Machine-learning estimates, not calculations

1. cubic PbS(100) with a hexagonal PtSn(10-10) overlayer: surrogate r2SCAN+rVV10 (remark: this method failed a lab check: work of separation) work of separation 0.93 J/m²
2. Pbam Ru5Si3(110) on Pm-3m TiIr3(110): surrogate r2SCAN+rVV10 work of separation 5.6 J/m²
3. Na(110)/VC(001) (rock salt type): surrogate r2SCAN+rVV10 (remark: this method has passed no lab check, and failed one on pairs that react) work of separation 1.13 J/m²
4. trigonal SnS2(0001) with a hexagonal AlN(0001)B overlayer: surrogate r2SCAN+rVV10 work of separation 1.59 J/m²
5. cubic NaCl(100) with an orthorhombic CaAg(010) overlayer: surrogate r2SCAN+rVV10 (remark: this method failed a lab check: work of separation) work of separation 0.4 J/m²
6. η′-Cu6Sn5(100) with a hexagonal Dy(0001) overlayer: surrogate r2SCAN+rVV10 work of separation 2.61 J/m²
7. P4/mmm NbRu(110) on C2/c Lu2SiO5(10-1): surrogate r2SCAN+rVV10 (remark: this method failed a lab check: work of separation) work of separation 1.6 J/m²
8. hexagonal Zr5Al3C(0001) with a hexagonal Ti2InN(0001) overlayer: surrogate r2SCAN+rVV10 work of separation 3.89 J/m²
9. monoclinic HgCdO2(11-1) with a tetragonal W5Si3(110) overlayer: surrogate r2SCAN+rVV10 (remark: this method failed a lab check: work of separation) work of separation 3.17 J/m²
10. cubic Laves phase HfMo2(100) with a monoclinic Ni3Sn4(100) overlayer: surrogate r2SCAN+rVV10 work of separation 4.04 J/m²
11. fcc Au(100) with a hexagonal MgB2(10-10) overlayer: surrogate r2SCAN+rVV10 work of separation 2.61 J/m²
12. cubic Co2MnSi(110) with a cubic HfRu(110) overlayer: surrogate r2SCAN+rVV10 work of separation 4.43 J/m²
13. tetragonal ThOTe(001) with a β′-TaRu(111) overlayer: surrogate r2SCAN+rVV10 (remark: this method failed a lab check: work of separation) work of separation 1.66 J/m²
14. rutile IrO2(110) with a WC-type MoP(10-10) overlayer: surrogate r2SCAN+rVV10 work of separation 3.21 J/m²
15. chalcopyrite CuInTe2(001) with an orthorhombic Y3Ge5(001) overlayer: surrogate r2SCAN+rVV10 (remark: this method failed a lab check: work of separation) work of separation 1.33 J/m²
16. tetragonal W2B(101) with a bcc K(111) overlayer: surrogate r2SCAN+rVV10 work of separation 1.23 J/m²
17. cubic AgCl(100) with a tetragonal Hf2Ge(211) overlayer: surrogate r2SCAN+rVV10 (remark: this method failed a lab check: work of separation) work of separation 1.93 J/m²
18. cubic CoGa(110) with a L12 ThRh3(110) overlayer: surrogate r2SCAN+rVV10 work of separation 4.24 J/m²
19. cubic BaF2(111) with a B2 YAg(110) overlayer: surrogate r2SCAN+rVV10 (remark: this method failed a lab check: work of separation) work of separation 0.98 J/m²
20. cubic ZrO2(111) with a hexagonal WN(0001) overlayer: surrogate r2SCAN+rVV10 (remark: this method failed a lab check: work of separation) work of separation 2.48 J/m²
21. Cmcm SrSn(010) on P63/mcm Nb5N6(10-12): surrogate r2SCAN+rVV10 work of separation 1.26 J/m²
22. bcc Li(110) with a tetragonal MnAl(201) overlayer: surrogate r2SCAN+rVV10 work of separation 1.89 J/m²
23. monoclinic ZnAs2(100) with an α-Al(100) overlayer: surrogate r2SCAN+rVV10 (remark: this method failed a lab check: work of separation) work of separation 0.91 J/m²
24. cubic LaPt2(111) with a tetragonal Hf2Ge(112) overlayer: surrogate r2SCAN+rVV10 work of separation 3.68 J/m²